Properties predicted by machine learning for known or invented materials:

Compound, Method, Remark, n-type Schottky barrier height [eV]
film of V3Pd on GaAs(100), ML-r2SCAN with HSE06 band edges, this method failed a lab check, 0.69
TiPt8 on InP(001), ML-r2SCAN with HSE06 band edges, this method failed a lab check, 0.42
film of LaB6 on Si(111), ML-r2SCAN with HSE06 band edges, this method failed a lab check, 0.49
film of HfSi2 on diamond(100), ML-r2SCAN with HSE06 band edges, this method failed a lab check, 3.91
film of ScGa2 on AlN(000-1), ML-r2SCAN with HSE06 band edges, this method failed a lab check, 2.04
CuTe on GaAs(110), ML-r2SCAN with HSE06 band edges, this method failed a lab check, 0.78
film of AuZn on Ga2AsSb(001), ML-r2SCAN with HSE06 band edges, this method failed a lab check, 0.23
"film of VNi3 on Si(110), with Sc segregated at the interface", ML-r2SCAN with HSE06 band edges, this method failed a lab check, 0.43
film of Zr2Pd on Si(110), ML-r2SCAN with HSE06 band edges, this method failed a lab check, 0.34
film of Mg5Ga2 on Ge(111), ML-r2SCAN with HSE06 band edges, this method failed a lab check, 0.54
film of VSn2 on 3C-SiC(100), ML-r2SCAN with HSE06 band edges, this method failed a lab check, 0.41
film of YNi on Ga2AsSb(110), ML-r2SCAN with HSE06 band edges, this method failed a lab check, 0.03
film of Be5Au on AlAs(110), ML-r2SCAN with HSE06 band edges, this method failed a lab check, 0.84
PdGe on ZnO(0001), ML-r2SCAN with HSE06 band edges, this method failed a lab check, 0.20
Hf3Rh5 on InAlAs2(001), ML-r2SCAN with HSE06 band edges, this method failed a lab check, 0.56
film of ScGe on BAs(001), ML-r2SCAN with HSE06 band edges, this method failed a lab check, 1.01
film of Ti2Pd3 on InAlAs2(001), ML-r2SCAN with HSE06 band edges, this method failed a lab check, 0.54
RhGa on 4H-SiC(0001), ML-r2SCAN with HSE06 band edges, this method failed a lab check, 1.54
InBi on GaSb(001), ML-r2SCAN with HSE06 band edges, this method failed a lab check, 0.47
film of ScNi2Ga on GaAs(110), ML-r2SCAN with HSE06 band edges, this method failed a lab check, 0.36
IrGa on N-terminated diamond(111), ML-r2SCAN with HSE06 band edges, this method failed a lab check, 0.91
VRh on Si(001), ML-r2SCAN with HSE06 band edges, this method failed a lab check, 0.55
LaH2 on InAlP2(110), ML-r2SCAN with HSE06 band edges, this method failed a lab check, 0.73
film of Hf2Cu on SiGe(100), ML-r2SCAN with HSE06 band edges, this method failed a lab check, 0.48
film of LaZn on CdSe(000-1), ML-r2SCAN with HSE06 band edges, this method failed a lab check, -0.31
film of Ag3In on 3C-SiC(100), ML-r2SCAN with HSE06 band edges, this method failed a lab check, 0.50
film of Mg on N-terminated diamond(111), ML-r2SCAN with HSE06 band edges, this method failed a lab check, 1.06
film of TaRu on α-Ga2O3(0001), ML-r2SCAN with HSE06 band edges, this method failed a lab check, 0.43
film of Hf2Pd on AlN(000-1), ML-r2SCAN with HSE06 band edges, this method failed a lab check, 1.57
film of ZrRu2 on BP(110), ML-r2SCAN with HSE06 band edges, this method failed a lab check, 1.20
film of Ru2Si on 4H-SiC(000-1), ML-r2SCAN with HSE06 band edges, this method failed a lab check, 1.28
film of NbO on InGaAs2(110), ML-r2SCAN with HSE06 band edges, this method failed a lab check, -0.07